Estimated by a model fitted to DFT

1. theta-Al2O3 [C2/m], P on the O sublattice paired with the Zn_Al substitutional defect at nearest-neighbour distance: estimated HSE06 charge-conserving binding energy for P_O(+3) + Zn_Al(-1) → P_O–Zn_Al(+2) 2.78 eV
2. zirconium(IV) oxide [#14], vanadium hopping between interstitial positions, monoclinic, net charge +4: estimated r2SCAN migration barrier 2.21 eV